Machine-learning estimates, not calculations

| Compound | Space group | Case | Functional | Binding energy for Ga_B(0) + v_N(-1) → Ga_B–v_N(-1) [eV] |
|---|---|---|---|---|
| h-BN | P63/mmc | complex of a Ga_B substitution and the N vacancy | ML-HSE06 | 3.88 |